Machine-learning estimates, not calculations

compound; symmetry; system; theory; remark; result
HfO2; P21/c; Si migration by the interstitial mechanism, monoclinic, charge 0; estimated DFT (r2SCAN); -; migration barrier 2.31 eV
monoclinic gallium oxide; -; pair made of an interstitial Cu atom and Se at the O position; ML-predicted hybrid DFT (HSE06); shallow levels aren't counted; (2+/+) double donor level above the valence band 1.9 eV
monoclinic zirconia; -; pair made of Ta at the Zr position and Ba at the Zr position; estimated hybrid DFT (HSE06); shallow levels aren't counted; (+/-) transition level above the valence band 1.43 eV
4H-silicon carbide; P6_3mc; diffusion of the F_Si-V_Si complex, q = -1; surrogate hybrid DFT (HSE06); -; migration barrier 6.71 eV
low quartz (silica); -; pair made of an interstitial Li atom and the O vacancy; ML-estimated hybrid DFT (HSE06); -; E_bind for Fermi energy at the valence band edge (positive means attraction) -1.63 eV
anatase TiO2; I41/amd; Cl on O's site next to P on O's site; estimated hybrid DFT (HSE06); -; E_bind for Cl_O^{+} + P_O^{5+} → (Cl_O–P_O)^{6+} (positive means attraction) -0.2 eV
wurtzite AlN; P63mc; vacancy of Al next to interstitial Li; ML-estimated hybrid DFT (HSE06); shallow levels aren't counted; (+/0) donor level above the valence band 1.03 eV
wurtzite gallium nitride; -; pair made of an interstitial O atom and F at the N position; ML-hybrid DFT (HSE06); -; E_bind for F_N^{2+} + O_i^{2-} → (F_N–O_i)^{0} (positive means attraction) 4.31 eV
c-silicon; -; pair made of a substitutional Pd atom and a substitutional P atom; ML-hybrid DFT (HSE06); shallow levels aren't counted; (+/0) donor level above the valence band 0.55 eV
zinc-blende boron nitride; F-43m; Nb_i migration, q = 0; surrogate hybrid DFT (HSE06); -; migration barrier 1.83 eV
bixbyite In2O3; Ia-3; Mg on In's site next to interstitial K; ML-hybrid DFT (HSE06); -; E_bind for neutral pair from neutral constituents (positive means attraction) 2.53 eV
ordered Hf0.5Zr0.5O2; Pc; pair made of an interstitial Li atom and an interstitial H atom, atomically ordered alloy; ML-estimated hybrid DFT (HSE06); -; E_bind for neutral pair from neutral constituents (positive means attraction) 2.93 eV